Predictions of a model fitted to DFT for materials that may not exist (not simulated directly)

Calculations on cubic ZrSc3Ni3RuPt16 (space group F-43m, cubic) with ML-r2SCAN yield a Poisson ratio of 0.31.

Calculations on monoclinic CaTi3In2 (space group C2/m, monoclinic) with ML-r2SCAN yield a Poisson ratio of 0.29.

Calculations on rhombohedral Ti5Hf2C3 (space group R-3m, rhombohedral) with ML-r2SCAN yield a Poisson ratio of 0.33.

Calculations on tetragonal V7Zn (space group I4/mmm, tetragonal) with ML-r2SCAN yield a Poisson ratio of 0.35.

Calculations on Sr6RuZn5 (space group Immm) with ML-r2SCAN yield a Poisson ratio of 0.25.

Calculations on cubic Ra2YFeO6 (space group Fm-3m, cubic) with ML-r2SCAN+U yield a Poisson ratio of 0.26.

Calculations on monoclinic Y5Nb10Pt6Au4C5 (space group P21, monoclinic) with ML-r2SCAN yield a Poisson ratio of 0.31.

With ML-r2SCAN+U, we obtain for Ca3LaV4C12 (space group Pm) a Poisson ratio of 0.27.

Calculations on orthorhombic YAl3Cu12Ag4 (space group Pmmm, orthorhombic) with ML-r2SCAN yield a Poisson ratio of 0.36.

With ML-r2SCAN, we obtain for monoclinic Ti6Ni2Pt (space group C2/m, monoclinic) a Poisson ratio of 0.33.

Calculations on Ti2MnV4W (space group P-3m1) with ML-r2SCAN yield a Poisson ratio of 0.32.

With ML-r2SCAN, we obtain for orthorhombic Bi2CrRuO8 (space group Cmmm, orthorhombic) a Poisson ratio of 0.31.